Machine-learning estimates for real and hypothetical materials (not simulated directly)

ML-DFT (r2SCAN) run on a-SiO₂/a-HfO₂ (oxide layer: 75% P + 25% Ti) (remark: a learned potential made the glass; this method failed a lab check; the HfO2 is largely crystalline) finished: ΔVT = -0.424 V
ML-r²SCAN+rVV10 run on Pm3̄m PrCd(100) on top of R3̄c AlF₃(101̄4), lattice match 3 (remark: this method failed a lab check) finished: interfacial work of separation = 1.27 J m-2
ML-r²SCAN+rVV10 run on tetragonal NiIn₂PbTe (space group P4/mmm) finished: predicted bandgap energy = 0.00 eV
ML-r²SCAN+rVV10 run on monoclinic Rb₂ThCl₄F₂ (space group C2/m) finished: hole effective mass mp* = 3.11 m_0
ML-DFT (r2SCAN) run on tetragonal InNi₂P₂ (space group P4/nmm) finished: predicted bandgap energy = 0.00 eV
ML-DFT (r2SCAN) run on amorphous Zr56Pd44 oxide (remark: a learned potential made the glass) finished: static dielectric constant = 20.0
ML-HSE06+SOC run on Ga₀.₆₈₇₅Al₀.₃₁₂₅As/Ga₀.₈₁₂₅In₀.₁₈₇₅As heterojunction, strained to ZnSe (110) (remark: this method failed a lab check) finished: conduction band offset of In₀.₁₈₇₅Ga₀.₈₁₂₅As with respect to Al₀.₃₁₂₅Ga₀.₆₈₇₅As = -0.39 eV
ML-r²SCAN+rVV10 run on monoclinic Sc₃Te₂Se₂ (space group C2/m) finished: unscreened plasma frequency = 2.88 eV
ML-r²SCAN+rVV10 run on non-crystalline Te₀.₆₇Ta₀.₂Se₀.₀₇Si₀.₀₆ (remark: a learned potential made the glass) finished: per-atom formation energy = -0.21 eV/atom
ML-r²SCAN+D3 run on non-crystalline S₀.₄₇Ge₀.₂₁Si₀.₁₇Ga₀.₁₅ (remark: a learned potential made the glass) finished: predicted electronic band gap ignoring tail states = 1.74 eV
ML-hybrid DFT (HSE06) run on monoclinic LaNdRhIrO₆ (space group Cm), (010) surface plane, from the bulk band edges (remark: 4f levels left out) finished: ionization energy = 4.91 eV
ML-DFT (r2SCAN) run on orthorhombic Ta₆CN₂ (space group Pnnm) finished: unscreened plasma frequency = 3.47 eV
ML-DFT (r2SCAN) run on orthorhombic Sb₂O₅ (antimony pentoxide) (space group Aem2) finished: bulk modulus = 147 GPa
ML-hybrid DFT (HSE06) run on orthorhombic MgCdAs₄ (space group P222₁), (101) surface plane, from the bulk band edges finished: ionization energy = 5.02 eV
ML-DFT (r2SCAN) run on monoclinic Mo₆Pd₃AlN₂ (space group C2), neutral N vacancy (VN), N-rich chemical potentials finished: ΔEf = 1.96 eV
an ML model of a dielectric-dependent hybrid+SOC run on β-In₀.₅Al₀.₅GaO₃/β-AlGa₀.₇₅In₀.₂₅O₃ heterojunction, strained to β-AlGaO₃ (2̄01) (remark: this method failed a lab check) finished: conduction band offset of β-AlIn₀.₂₅Ga₀.₇₅O₃ with respect to β-Al₀.₅In₀.₅GaO₃ = 0.61 eV